Estimates only: a machine-learned model predicted what each named method would give, and no value below is a calculation or measurement. Some random noise has been added.

The surrogate r2SCAN functional places the segregation energy (negative when the best interface site is more stable than a site inside the semiconductor) for a single Be atom replacing Si in the interfacial region of La/SiGe(001) (remark: an idealized interface) at about -1.6 eV.
Within the surrogate r2SCAN approximation, the interfacial dopant segregation energy for the Pd interstitial placed at the NiSi2-on-Ge(111) interface (remark: an idealized interface) takes the value about -1.56 eV.
Estimated best-site segregation energy for an interstitial Al atom located at the Ge(110)/Zr5Ge3 (Mn5Si3 type) boundary (remark: an idealized interface) (surrogate r2SCAN): -2.68 eV.
Note that the surrogate r2SCAN interface segregation energy for a single C interstitial in the interfacial region of Ag (fcc)/Ge(111) (remark: an idealized interface) is about -0.8 eV.
When the NiSi/Ge(111) heterointerface hosting an extra O atom between lattice sites (remark: an idealized interface) is treated with surrogate r2SCAN, the best-site segregation energy (interface minus semiconductor interior) is -0.36 eV.
Based on surrogate r2SCAN, the interface segregation energy for substitutional N located at the Si(001)/Ba boundary (remark: an idealized interface) is estimated at -1.8 eV.
With the surrogate r2SCAN functional, the interface segregation energy (referenced to the dopant inside the semiconductor, negative if the best interface site attracts it) for S on the Si sublattice at the interface of Si(001) with an overlayer of Ni3Ge (remark: an idealized interface) works out to -1.55 eV.
The surrogate r2SCAN data give the dopant segregation energy (positive if the dopant prefers the semiconductor interior to every interface site) for an interface between GdSi2 (ThSi2 type) and Ge(001) containing interstitial vanadium (remark: an idealized interface) as -3.33 eV.
The surrogate r2SCAN data give the solute segregation energy (energy with the dopant at its preferred interface site less that with it in the semiconductor) for a single Se atom replacing Ge at the interface of CoSi on Ge(001) (remark: an idealized interface) as -2.3 eV.
The table lists the surrogate r2SCAN energy of segregation (dopant at the optimal interface site minus dopant in the semiconductor) for one Bi atom in place of a host Ge atom at an interface site in the Nb5Si3 (relaxed from COD 1528784)/Ge(111) stack (remark: an idealized interface) as -0.93 eV.
According to surrogate r2SCAN, the segregation energy (negative when the best interface site is more stable than a site inside the semiconductor) for the NiGa/Si(001) interface with Zn on the Si sublattice (remark: an idealized interface) equals about -1.7 eV.
The surrogate r2SCAN data give the interfacial segregation energy (energy at the preferred interface site, taking the semiconductor interior as zero) for the Ge_Si substitutional defect at the Ir/Si(001) interface (remark: an idealized interface) as -0.1 eV.
In the case of substitutional Te on the Si site at the Sr/Si(110) interface (remark: an idealized interface), the segregation energy (minimum dopant energy over interface sites minus its energy within the semiconductor) from surrogate r2SCAN is -4.7 eV.
System: a single Zr interstitial at the buried interface of Nb-covered Si(110) (remark: an idealized interface); functional: surrogate r2SCAN; segregation energy: -2.39 eV.
For the Cu interstitial located at the Si(111)/Ti3Pt5 (relaxed from COD 1522192) boundary (remark: an idealized interface), we find the surrogate r2SCAN interfacial segregation energy (energy at the preferred interface site, taking the semiconductor interior as zero) to be -1.3 eV.
Surrogate r2SCAN predicts the segregation energy for the Zn interstitial at the boundary between Si3Ge(001) and a film of amorphous Sc2O3 (remark: an idealized interface; a learned potential made the glass) to be -1.7 eV.
For interstitial O where amorphous Al0.6Ti0.4O1.7 meets Si(001) (remark: an idealized interface; a learned potential made the glass), surrogate r2SCAN gives the bulk-to-interface segregation energy as -1.4 eV.
